Output of a DFT surrogate for possibly hypothetical materials (not simulated directly).

We ran ML-r2SCAN+rVV10 with HSE06 band edges on monoclinic YTaO4(001) with a cubic NbN(100) overlayer (remark: this method failed a lab check) and found that its electron injection barrier is 0.95 eV.
We ran ML-r2SCAN+rVV10 with HSE06 band edges on trigonal MgI2(0001) with a hexagonal NdGa2(0001) overlayer (remark: this method failed a lab check; 4f levels left out) and found that its electron injection barrier is 0.19 eV.
When monoclinic BiVO4(010) with a cubic TbZn(100) overlayer is calculated with ML-r2SCAN+rVV10 with HSE06 band edges (remark: this method failed a lab check; 4f levels left out), the electron injection barrier is 0.25 eV.
We ran ML-r2SCAN+rVV10 with HSE06 band edges on P-6m2 MoP(10-10) on P42/mnm SnO2(110), fit 2 (remark: this method failed a lab check) and found that its electron injection barrier is -0.25 eV.
We ran ML-r2SCAN+rVV10 with HSE06 band edges on R-3m As(0001) on Pn-3m Ag2O(100) (remark: this method failed a lab check) and found that its electron injection barrier is 0.14 eV.
We ran ML-r2SCAN+rVV10 with HSE06 band edges on Pm-3m HoMg(111) on Pnma CaZrS3(010) (remark: this method failed a lab check; 4f levels left out) and found that its electron injection barrier is 0.00 eV.
When cubic CaF2(111) with a cubic LaNi2(100) overlayer is calculated with ML-r2SCAN+rVV10 with HSE06 band edges (remark: this method failed a lab check), the electron injection barrier is 2.13 eV.
We ran ML-r2SCAN+rVV10 with HSE06 band edges on P4/mmm MnAl(001) on I-42d CuAlSe2(101) (remark: this method failed a lab check) and found that its electron injection barrier is 1.01 eV.
We ran ML-r2SCAN+rVV10 with HSE06 band edges on rhombohedral Ca2PI(10-14) with a cubic TaC(100) overlayer (remark: this method failed a lab check) and found that its electron injection barrier is 0.88 eV.
We ran ML-r2SCAN+rVV10 with HSE06 band edges on monoclinic SrGeO3(11-1) with a cubic HoMg(100) overlayer, coincidence cell 2 (remark: this method failed a lab check; 4f levels left out) and found that its electron injection barrier is 0.28 eV.
We ran ML-r2SCAN+rVV10 with HSE06 band edges on monoclinic Cu2GeS3(010) with an orthorhombic Pd2B(101) overlayer (remark: this method failed a lab check) and found that its electron injection barrier is 0.55 eV.
We ran ML-r2SCAN+rVV10 with HSE06 band edges on cubic BaO(100) with a cubic ScPd3(100) overlayer (remark: this method failed a lab check) and found that its electron injection barrier is 0.20 eV.
When Pnma TiSi(110) on P6322 BaAl2O4(0001) is calculated with ML-r2SCAN+rVV10 with HSE06 band edges (remark: this method failed a lab check), the electron injection barrier is 1.36 eV.
We ran ML-r2SCAN+rVV10 with HSE06 band edges on Im-3m Fe(111) on I-42d MgGeAs2(110) (remark: this method failed a lab check) and found that its electron injection barrier is 0.71 eV.
We ran ML-r2SCAN+rVV10 with HSE06 band edges on trigonal Rb2PtC2(10-10) with a cubic Al(100) overlayer (remark: this method failed a lab check) and found that its electron injection barrier is 1.41 eV.
When orthorhombic LaOS(111) with a tetragonal TaO2(100) overlayer is calculated with ML-r2SCAN+rVV10 with HSE06 band edges (remark: this method failed a lab check), the electron injection barrier is 1.66 eV.
When cubic C(100) with a cubic HfW2(100) overlayer is calculated with ML-r2SCAN+rVV10 with HSE06 band edges (remark: this method failed a lab check), the electron injection barrier is 4.07 eV.
When monoclinic B4C(010) with a cubic Th(111) overlayer is calculated with ML-r2SCAN+rVV10 with HSE06 band edges (remark: this method failed a lab check), the electron injection barrier is 2.17 eV.
When Fm-3m Ir(110) on I4/mcm Ba3TiS5(001) is calculated with ML-r2SCAN+rVV10 with HSE06 band edges (remark: this method failed a lab check), the electron injection barrier is 0.87 eV.
We ran ML-r2SCAN+rVV10 with HSE06 band edges on trigonal SrZn2As2(10-11) with a cubic Ag(110) overlayer (remark: this method failed a lab check) and found that its electron injection barrier is 0.67 eV.
When Fm-3m Ag(111) on I-42m NiGe3P4(100) is calculated with ML-r2SCAN+rVV10 with HSE06 band edges (remark: this method failed a lab check), the electron injection barrier is 0.67 eV.
When cubic K2O(111) with a cubic SrTl(110) overlayer is calculated with ML-r2SCAN+rVV10 with HSE06 band edges (remark: this method failed a lab check), the electron injection barrier is 1.44 eV.
When P213 CoSi(100) on P4/nmm NdOCl(001) is calculated with ML-r2SCAN+rVV10 with HSE06 band edges (remark: this method failed a lab check; 4f levels left out), the electron injection barrier is 2.05 eV.
We ran ML-r2SCAN+rVV10 with HSE06 band edges on RuI(110) (F-43m) with a tetragonal CoGa3(100) overlayer (remark: this method failed a lab check) and found that its electron injection barrier is 0.82 eV.